Approximate values: calculated results with some random noise added.

Approximate HSE06 complex binding energy for neutral defects (isolated defects minus complex) for a N–Al defect pair (NO–AlSi) in alpha-quartz silica: 1.66 eV.
The approximate HSE06 value of the complex binding energy for neutral defects (isolated defects minus complex) for a H–Mg defect pair (H<sub>i</sub>–Mg<sub>Si</sub>) in alpha-quartz silica (#154) (remark: the host may rearrange around Mg_Si(0)) is 5.53 eV.
According to approximate HSE06, the complex binding energy for neutral defects (isolated defects minus complex) for a vacancy–Li defect pair (VMg–LiMg) in magnesium oxide (MgO) equals about 1.36 eV.
[approximate HSE06] The complex binding energy for neutral defects (isolated defects minus complex) for a vacancy–N defect pair (VO–NO) in monoclinic ordered Hf<sub>0.5</sub>Zr<sub>0.5</sub>O<sub>2</sub> (#7, ordered alloy) (remark: a level of N_O–v_O may be missing) is 2.38 eV.
The approximate HSE06 prediction for the complex binding energy for neutral defects (isolated defects minus complex) of a Zr–Ga defect pair (ZrAl–GaAl) in aluminum nitride (AlN) is about -0.12 eV.
In this work, the complex binding energy for neutral defects (isolated defects minus complex) for a P–In defect pair (PN–InGa) in gallium nitride (GaN) at the approximate HSE06 level is -0.44 eV.
